Within ML-r2SCAN+rVV10, non-crystalline hafnium silicon titanium oxide (Si/(Hf+Si+Ti) = 0.39, Ti/(Hf+Si+Ti) = 0.07) (remark: a learned potential made the glass) is found to have an E-modulus of 102 GPa.
Within ML-r2SCAN+rVV10, Ga5BiP4 (P-3m1) is found to have a shear elastic modulus of 39.7 GPa.
Within ML-DFT (r2SCAN), non-crystalline AlSrLaSiOx (Al:Sr:La:Si = 65:18:13:4) (remark: a learned potential made the glass) is found to have an energy of formation per atom of -3.25 eV per atom.
non-crystalline W–Ge–As (47 at.% W, 24 at.% Ge and 29 at.% As) was studied in ML-r2SCAN with HSE06's shift (remark: a learned potential made the glass; this method failed a lab check), where its predicted optical band gap Eg from the Tauc plot equals 2.13 eV.
Co3Nb8MnAs3 (Cmmm) was studied in ML-DFT (r2SCAN), where its bulk modulus equals 175 GPa.
Sc5Pb3 on Si(110) was studied in ML-DFT (r2SCAN), where its interface energy per unit area equals 0.01 J m⁻².
Within ML-hybrid DFT (HSE06), a B_Ga center in ordered Al1.5Ga1.5S4 (P-1) (remark: further charges may be stable) is found to have a (0/+1) charge transition level above the VBM of 0.33 eV.
hexagonal Mg(0001)/hexagonal CdS(10-10) was studied in ML-r2SCAN+rVV10 (remark: this method failed a lab check), where its W_sep equals 0.82 J m⁻².
Within ML-HSE06 with spin–orbit coupling, the Ge–Hg0.3125Zn0.6875S heterointerface, coherently strained to (110)-oriented In0.1875Al0.8125P (remark: this method failed a lab check) is found to have a conduction band offset Ec(Hg0.3125Zn0.6875S) − Ec(Ge) of -0.30 eV.
Within ML-DFT (r2SCAN), Ti11RhGe24 (R-3m) is found to have a shear elastic modulus of 84 GPa.
Within ML-r2SCAN+rVV10, C6Te2F12 (P21/c) is found to have a formation energy per atom of -1.31 eV per atom.
non-crystalline TaZrAlLuOx (Ta:Zr:Al:Lu = 42:25:19:14) was studied in ML-r2SCAN+rVV10 (remark: a learned potential made the glass), where its ΔE_form equals -3.32 eV per atom.